Learned estimates of DFT results for real and hypothetical materials.

At the ML-r2SCAN+U shifted to the HSE06 gap level, FeTeO₄F [P1̄] shows a direct absorption coefficient at 589 nm of 0.0 per μm.
At the ML-r2SCAN shifted to the HSE06 gap level, Sb3TaO7 [P-1] shows a direct absorption coefficient at 589 nm of 0.0 per μm.
At the ML-r2SCAN+rVV10 shifted to the HSE06 gap level, C8H5NO6 [C2/c] shows a direct absorption coefficient at 589 nm of 0.0 per μm.
At the ML-r2SCAN+rVV10 shifted to the HSE06 gap level, K2CaI2Cl2 [I4/mmm] shows a direct absorption coefficient at 589 nm of 0.0 per μm.
According to ML-r2SCAN shifted to the HSE06 gap, Rb3CaMgPbF9 [P63] has a direct absorption coefficient at 589 nm of 0.0 per μm.
At the ML-r2SCAN shifted to the HSE06 gap level, Cd₃Al₃Si₃O₁₄ [I4] shows a direct absorption coefficient at 589 nm of 1.9 per μm.
According to ML-r2SCAN+U shifted to the HSE06 gap, BaZrO₄ [Cmmm] has a direct absorption coefficient at 589 nm of 0.0 per μm.
According to ML-r2SCAN shifted to the HSE06 gap, UPtPbO₆ [P312] has a direct absorption coefficient at 589 nm of 0.0 per μm.
At the ML-r2SCAN shifted to the HSE06 gap level, BaTcO5 [Imm2] shows a direct absorption coefficient at 589 nm of 0.0 per μm.
According to ML-r2SCAN+rVV10 shifted to the HSE06 gap, TlSBr3 [P21/m] has a direct absorption coefficient at 589 nm of 0.0 per μm.
At the ML-r2SCAN+rVV10 shifted to the HSE06 gap level, NaH₂OsCl₂F₆ [Pm] shows a direct absorption coefficient at 589 nm of 0.0 per μm.
According to ML-r2SCAN shifted to the HSE06 gap, GaAu₃BaS₄ [P2₁/c] has a direct absorption coefficient at 589 nm of 0.1 per μm.
At the ML-r2SCAN shifted to the HSE06 gap level, Ni₄OF₆ [P1] shows a direct absorption coefficient at 589 nm of 0.0 per μm.
At the ML-r2SCAN shifted to the HSE06 gap level, Pu2GaGe2Cl2F13 [P-1] shows a direct absorption coefficient at 589 nm of 0.0 per μm.
At the ML-r2SCAN shifted to the HSE06 gap level, SrCa3B8H16S24 [P3m1] shows a direct absorption coefficient at 589 nm of 0.0 per μm.
At the ML-r2SCAN shifted to the HSE06 gap level, NaTmS₂ [P2₁2₁2₁] shows a direct absorption coefficient at 589 nm of 0.0 per μm.